# Surrogate-model predictions for materials that may not exist (not calculations)

Task: estimate the ML-DFT-r2SCAN result for La2Fe4Mo5O24 in C2.
Answer: static dielectric constant κ 15.3

Q: What does ML-HSE06 with spin–orbit coupling give for the In₀.₁₈₇₅Al₀.₁₈₇₅Ga₀.₆₂₅As₀.₅Sb₀.₅–InP heterointerface, (001) orientation, at the in-plane lattice constant of In₀.₈₇₅Ga₀.₁₂₅P (remark: this method failed a lab check)?
A: The barrier height for electrons going from In₀.₁₈₇₅Al₀.₁₈₇₅Ga₀.₆₂₅As₀.₅Sb₀.₅ to InP is -0.32 eV.

Q: What does ML-r2SCAN+rVV10 give for thulium sesquitelluride in P-1, #2?
A: The m_e* is 0.45 m0.

Q: What does ML-r2SCAN+rVV10 give for a dilute Cu solute in Bi in R-3m?
A: The enthalpy of solution from the pure element is 1.65 eV.

Task: estimate the ML-DFT-HSE06 result for Ni on Au's site in Au2(CO3)2(CO4) in Cmc21 (remark: further charges may be stable).
Answer: E(0/-) - E_VBM 1.62 eV

Q: What does ML-HSE06 with spin–orbit coupling give for the In₀.₅Al₀.₀₆₂₅Ga₀.₄₃₇₅As–In₀.₃₇₅Al₀.₆₂₅As₀.₆₈₇₅Sb₀.₃₁₂₅ heterointerface, (001) orientation, at the in-plane lattice constant of InP (remark: this method failed a lab check)?
A: The barrier height for holes going from In₀.₅Al₀.₀₆₂₅Ga₀.₄₃₇₅As to In₀.₃₇₅Al₀.₆₂₅As₀.₆₈₇₅Sb₀.₃₁₂₅ is -0.14 eV.

Task: estimate the ML-r2SCAN+rVV10 with HSE06 band edges result for antiperovskite Na₃OCl(100) covered by rhombohedral Bi₂GeTe₄(0001).
Answer: barrier height for holes going from Bi₂GeTe₄ to Na₃OCl 0.97 eV

Task: estimate the ML-DFT-r2SCAN result for the HfO₂–MgGa interface (remark: a learned potential made the glass; this method failed a lab check).
Answer: effective work function 3.33 eV

Q: What does ML-r2SCAN+rVV10 give for a (100)-oriented MoFrO₂F₃ surface in Imma, #74?
A: The valence band maximum below the vacuum level is 7.14 eV.

Task: estimate the ML-DFT-r2SCAN result for a (11-20)-oriented IrCuF₆ surface in R-3, #148 (from the bulk band edges).
Answer: valence band maximum below the vacuum level 7.45 eV

Task: estimate the ML-r2SCAN+D3 result for amorphous Ge30Si17Te53 (remark: a learned potential made the glass).
Answer: form. energy 0.07 eV atom⁻¹

Q: What does ML-r2SCAN+rVV10 give for tetragonal Cu₂WS₄(001) on a half-Heusler LiZnP(110) substrate (remark: this method failed a lab check)?
A: The separation work is 0.35 J m⁻².

Task: estimate the ML-HSE06+D3 result for SnBa₂S₃ in P2₁/m, #11.
Answer: enthalpy of formation -1.73 eV atom⁻¹

Q: What does ML-DFT-r2SCAN give for a neutral O vacancy in dibarium silicate in I4/mmm, #139 (O-rich)?
A: The formation enthalpy is 6.07 eV.

Q: What does ML-r2SCAN+rVV10 give for the TaSe₂/monolayer WSi₂N₄ junction?
A: The rigid work of separation is 0.31 J m⁻².

Q: What does ML-DFT-r2SCAN give for Al₅Ni₃Hf₂ in Fm-3m, #225?
A: The bulk modulus B is 151 GPa.